## Au2ZrIn in No. 225
ML-r2SCAN meta-GGA results
universal anisotropy index: 5.4

## I-42d CuAlSe2(110) on Pmn21 Te2SO7(110)
ML-r2SCAN+rVV10 results
interface dipole: 0.16 eV

## amorphous 48.5ZrO2-22Ta2O5-18.9La2O3-10.6Y2O3 (mol%)
ML-r2SCAN+rVV10 results
remark: a learned potential made the glass
mean bond length: 2.225 Å

## F-43m AlAs(110) on R-3m Bi2Te3(0001)
ML-r2SCAN+rVV10 with HSE06 band edges results
conduction offset (film less substrate): 1.71 eV

## CsMnThS3 in No. 63
ML-r2SCAN+rVV10 results
absorption of a small sphere in water (700 to 1350 nm): 6.10 μm²/μm³

## Pb2AcF7 in Cmc21
ML-r2SCAN meta-GGA results
density: 7.66 g/cm³

## Sb2Zn17 in No. 166
ML-r2SCAN meta-GGA results
wavelength (dip in reflectance): 617 nm

## Ca3GeC2O9 in No. 2
ML-r2SCAN meta-GGA results
electron polaron binding: 194 meV

## K4Ni3F10 in No. 139
ML-r2SCAN+U results
lead of parallel spins over the best other order: -66 meV per magnetic atom

## Mo4TaC5 in No. 87
ML-r2SCAN meta-GGA results
transverse sound speed: 4.60 km/s

## Y4SeS2 in No. 166
ML-r2SCAN meta-GGA results
wavelength (dip in reflectance): 407 nm

## W12Ge3Ga in No. 47
ML-r2SCAN meta-GGA results
sunlight absorbed by an opaque piece: 40.2 %

## Si(111)–W5Si3 interface, with Sb segregated at the interface
ML-r2SCAN with HSE06 band edges results
remark: this method failed a lab check
hole barrier: 0.70 eV

## ZrLaN4 in C2
ML-r2SCAN meta-GGA results
states at the Fermi level: 0.448 per eV per atom

## NiPdMg2 in No. 44
ML-r2SCAN meta-GGA results
elastic constant (C13): 76 GPa

## LuTl3O6 in No. 206
ML-HSE06 hybrid DFT results
net moment: 0.000 μB/atom